Estimates for ideal, clean interfaces

emplectite BiCuS2(001) covered by orthorhombic HfSi2(021) by ML-predicted r2SCAN+rVV10 (remark: this method failed a lab check: work of separation) => ideal work of separation 1.13 J/m^2
tetragonal RuIn3(101) covered by body-centered cubic Na(110) by ML-predicted r2SCAN+rVV10 (remark: this method failed a lab check: work of separation) => ideal work of separation 1.33 J/m^2
body-centered cubic Nb(100) covered by A15 W(110) by ML-predicted r2SCAN+rVV10 => ideal work of separation 5.28 J/m^2
tetragonal MnO2(100) covered by tetragonal Ba2ZrO4(001) by ML-predicted r2SCAN+rVV10 => ideal work of separation 0.8 J/m^2
hexagonal LaSeF(0001) covered by body-centered cubic V(111) by ML-predicted r2SCAN+rVV10 (remark: this method failed a lab check: work of separation) => ideal work of separation 1.44 J/m^2
cubic SrZrO3(100) covered by Cu3Au-type VIr3(100) by ML-predicted r2SCAN+rVV10 (remark: this method failed a lab check: work of separation) => ideal work of separation 2.2 J/m^2
tetragonal CuAlSe2(101) covered by hexagonal K3Bi(10-10) by ML-predicted r2SCAN+rVV10 => ideal work of separation 0.58 J/m^2
hexagonal TaB2(0001) covered by orthorhombic PdGe(011) by ML-predicted r2SCAN+rVV10 => ideal work of separation 3.3 J/m^2
P63/mmc Sr(10-11) on I4/mmm Y2BiO2(001) by ML-predicted r2SCAN+rVV10 => ideal work of separation 2.03 J/m^2
trigonal Tm2O2S(01-11) covered by cubic Ar(100) by ML-predicted r2SCAN+rVV10 => ideal work of separation 0.15 J/m^2
tetragonal TeO2(101) covered by face-centered cubic Rh(111) by ML-predicted r2SCAN+rVV10 (remark: this method failed a lab check: work of separation) => ideal work of separation 1.24 J/m^2
pyrochlore Gd2Sn2O7(110) covered by cubic Laves phase YRh2(110) by ML-predicted r2SCAN+rVV10 (remark: this method failed a lab check: work of separation) => ideal work of separation 2.15 J/m^2
face-centered cubic Au(111) covered by rhombohedral B13C2(01-12) by ML-predicted r2SCAN+rVV10 => ideal work of separation 2.78 J/m^2
cubic GaAs(110) covered by tetragonal AgAlS2(103) by ML-predicted r2SCAN+rVV10 => ideal work of separation 0.74 J/m^2
cubic RbI(100) covered by orthorhombic IrGe(001) by ML-predicted r2SCAN+rVV10 (remark: this method failed a lab check: work of separation) => ideal work of separation 0.43 J/m^2
cubic Mg3NF3(100) covered by tetragonal GeO2(110) by ML-predicted r2SCAN+rVV10 => ideal work of separation 1.03 J/m^2